compound & symmetry & case & method & remark & result \\
\hline
hexagonal In$_{6}$Ga$_{5}$ & P6$_{3}$/mmc & interstitial In (In$_{\mathrm{i}}$) diffusion, path: the easiest & ML-r²SCAN on a learned potential's paths & - & diffusion energy barrier 0.15 eV \\
Co$_{2}$MnSi (110)/AlInN$_{2}$ (110) [wurtzite (10-10)] interface & - & - & ML-r²SCAN+rVV10 with HSE06 band edges & this method failed a lab check & n-type Schottky barrier 0.41 eV \\
Ta(110) on N-ended MoN(11−20) (δ-MoN structure) & - & - & ML-r²SCAN+rVV10 & this method failed a lab check & interfacial work of separation 4.47 J/m² \\
K8Ca2Si9N16 & Cm & - & ML-r2SCAN & - & electron effective mass m* 0.50 m₀ \\
V2RuPd6 & C2/m & - & ML-r2SCAN & - & formation energy from the elements -0.16 eV/atom \\
melt-quenched amorphous tantalum-silicon-hydrogen (40 at.% Ta, 49 at.% Si and 11 at.% H, 2.083 g/cm3) & - & - & ML-r²SCAN+rVV10 & a learned potential made the glass & formation energy 0.00 eV/atom \\
amorphous Nb$_{0.8}$Ti$_{0.2}$O$_{2.4}$ in contact with Ga$_{2}$AsP & - & - & ML-r²SCAN with hybrid band edges & a learned potential made the glass; this method failed a lab check & conduction band offset (CBO, Nb$_{0.8}$Ti$_{0.2}$O$_{2.4}$ minus Ga$_{2}$AsP) 0.13 eV \\
Pd2SnS6 & C2/m & at 300 K & ML-r²SCAN+rVV10 & - & phonon thermal conductivity of the isotopically pure crystal 25.2 W/(m K) \\